| crystal | space group | case | method | remark | result |
|---|---|---|---|---|---|
| MgScAlCl6 | P-31c | - | ML-r2SCAN+rVV10 shifted to the HSE06 gap | - | lowest photon energy with direct absorption coefficient α_dir ≥ 10 μm⁻¹ 3.40 eV |
| Bi2Ge3O9 | P6_3/m | Ir atom occupying a Ge lattice site (Ir_Ge), in the growth limit that most favours this defect | ML-r2SCAN with HSE06 band edges | further charges may be stable | E_form at the VBM (q = -1) 4.39 eV |
| Si17H21NO | P-42m | - | ML-r2SCAN + spin-orbit coupling | - | spin-splitting parameter α of the conduction band 0.0044 eV Å |
| Ba2Pb3S8 | C2/m | at 300 K | ML-r2SCAN+rVV10 | - | volumetric heat capacity at constant volume 1.31 MJ/(m³ K) |